## InAl2Sb3 (space group Cc), interstitial H, in the growth that favours it most
ML-r2SCAN+rVV10 with HSE06 band edges results
remark: further charges may be stable
E_f(q = 0, EF = E_VBM): 2.22 eV

## ordered CdTe0.25Se0.75 (space group Pmm2), point defect Li_{Cd}, in the growth limit that most favours this defect
ML-r2SCAN+rVV10 with HSE06 band edges results
remark: further charges may be stable
E_f(q = 0, EF = E_VBM): 1.02 eV

## Ba2LaNbO6 (space group Pc), Ba on La's site, in the growth that favours it most
ML-r2SCAN with HSE06 band edges results
remark: further charges may be stable
E_f(q = 0, EF = E_VBM): 1.37 eV

## BaAs2O6 (space group C2/c), point defect P_{As}, in the growth limit that most favours this defect
ML-r2SCAN with HSE06 band edges results
remark: further charges may be stable
E_f(q = 0, EF = E_VBM): 0.17 eV

## Ba5SrO6 (space group C2/m), point defect Sm_{Sr}, in the growth limit that most favours this defect
ML-r2SCAN with HSE06 band edges results
remark: further charges may be stable
E_f(q = 0, EF = E_VBM): 0.04 eV

## ordered In0.75Al0.25P (space group I-42m), point defect O_{P}, in the growth limit that most favours this defect
ML-r2SCAN with HSE06 band edges results
remark: further charges may be stable
E_f(q = 0, EF = E_VBM): 3.22 eV

## KCdSb (space group P4/nmm), point defect C_{Sb}, in the growth limit that most favours this defect
ML-r2SCAN+rVV10 with HSE06 band edges results
remark: further charges may be stable
E_f(q = 0, EF = E_VBM): 4.03 eV

## ZrSiGePtO8 (space group P-42m), point defect Hf_{Zr}, in the growth limit that most favours this defect
ML-r2SCAN with HSE06 band edges results
remark: further charges may be stable
E_f(q = 0, EF = E_VBM): -0.09 eV

## Sr2GaGeN (space group P21/m), point defect Zn_{Sr}, in the growth limit that most favours this defect
ML-r2SCAN with HSE06 band edges results
remark: further charges may be stable
E_f(q = 0, EF = E_VBM): 2.05 eV

## ordered Mg0.75Zn0.25O (space group P-43m), point defect Cl_{O}, in the growth limit that most favours this defect
ML-r2SCAN with HSE06 band edges results
remark: further charges may be stable
E_f(q = 0, EF = E_VBM): 2.43 eV

## Er2MoO6 (space group P212121), point defect O_{i}, in the growth limit that most favours this defect
ML-r2SCAN with HSE06 band edges results
remark: further charges may be stable
E_f(q = 0, EF = E_VBM): 2.45 eV

## Sr2CaMoO6 (space group Pna21), point defect Ca_{Sr}, in the growth limit that most favours this defect
ML-r2SCAN with HSE06 band edges results
remark: further charges may be stable
E_f(q = 0, EF = E_VBM): 0.21 eV

## SrAl2Te4 (space group P4/nbm), point defect Te_{Al}, in the growth limit that most favours this defect
ML-r2SCAN+rVV10 with HSE06 band edges results
remark: further charges may be stable
E_f(q = 0, EF = E_VBM): 1.80 eV

## Li2MgGeS4 (space group I-42m), point defect Co_{Mg}, in the growth limit that most favours this defect
ML-r2SCAN with HSE06 band edges results
remark: further charges may be stable
E_f(q = 0, EF = E_VBM): 0.13 eV

## Ba2SrO3 (space group Immm), point defect Dy_{Ba}, in the growth limit that most favours this defect
ML-r2SCAN with HSE06 band edges results
remark: further charges may be stable
E_f(q = 0, EF = E_VBM): 0.59 eV

## BaGeSe3 (space group Pnma), point defect V_{Ge}, in the growth limit that most favours this defect
ML-r2SCAN with HSE06 band edges results
remark: further charges may be stable
E_f(q = 0, EF = E_VBM): 1.08 eV